Machine-learning estimates, not calculations

crystal  space group  system  method  migration barrier [eV]
CaF2  Fm-3m  Re(Ca) diffusing via V(Ca) [-2], fluorite-type  ML-predicted r2SCAN  2.49
LaAlO3  R-3c  mobile interstitial In [+1], rhombohedral  estimated r2SCAN  1.08